{"compound": "Ti10PC7N2", "space_group": "R-3", "method": "ML-r2SCAN meta-GGA", "wavelength of the dip in R(λ) [nm]": 626}
{"compound": "MgY₉In₂", "space_group": "P4/mmm, no. 123", "method": "ML-r2SCAN meta-GGA", "wavelength of the dip in R(λ) [nm]": 439}
{"compound": "Y₄InGa₁₂", "space_group": "Im3̄m, no. 229", "method": "ML-r2SCAN meta-GGA", "wavelength of the dip in R(λ) [nm]": 559}
{"compound": "Pt₂AlSi", "space_group": "P4mm, no. 99", "method": "ML-r2SCAN meta-GGA", "wavelength of the dip in R(λ) [nm]": 554}
{"compound": "Pt3Be", "space_group": "Pm-3m", "method": "ML-r2SCAN meta-GGA", "wavelength of the dip in R(λ) [nm]": 653}
{"compound": "Gd6AlSn", "space_group": "Pm-3", "method": "ML-r2SCAN meta-GGA", "wavelength of the dip in R(λ) [nm]": 437}
{"compound": "TiZrGaN", "space_group": "P3̄m1, no. 164", "method": "ML-r2SCAN meta-GGA", "wavelength of the dip in R(λ) [nm]": 623}
{"compound": "Al₂GaPbCa₄", "space_group": "R3m, no. 160", "method": "ML-r2SCAN+rVV10", "wavelength of the dip in R(λ) [nm]": 498}